Q: What does ML-HSE06 give for W vacancy in WMoS4 (Cmm2) (remark: further charges may be stable)?
A: The charge-state transition level (−/0) under the CBM is 1.12 eV.

Q: What does ML-r2SCAN with HSE06 band edges give for N on the O site in LaVO4 (I4_1/amd) (remark: further charges may be stable)?
A: The charge-state transition level (−/0) under the CBM is 2.29 eV.

Q: What does ML-HSE06 give for C on the As site in skutterudite IrAs3 (remark: further charges may be stable)?
A: The charge-state transition level (−/0) under the CBM is 0.76 eV.

Q: What does ML-r2SCAN+rVV10 with HSE06 band edges give for H on Se's site in MgIn4As4Se (R3m) (remark: further charges may be stable)?
A: The charge-state transition level (−/0) under the CBM is 0.20 eV.

Task: estimate the ML-DD-RSH-CAM result for an Ag vacancy in AgAlTeSe (Cc) (remark: further charges may be stable).
Answer: charge-state transition level (−/0) under the CBM 2.17 eV

Task: estimate the ML-r2SCAN with HSE06 band edges result for a N vacancy in Zn2TaN3 (Cmc2_1) (remark: further charges may be stable).
Answer: charge-state transition level (−/0) under the CBM 0.56 eV

Q: What does ML-r2SCAN+rVV10 with HSE06 band edges give for an Ag vacancy in BiAgS2 (Pnma) (remark: further charges may be stable)?
A: The charge-state transition level (−/0) under the CBM is 1.60 eV.

Q: What does ML-r2SCAN with HSE06 band edges give for Bi on the Tl site in Ag2TlGaS4 (I-4) (remark: further charges may be stable)?
A: The charge-state transition level (−/0) under the CBM is 0.01 eV.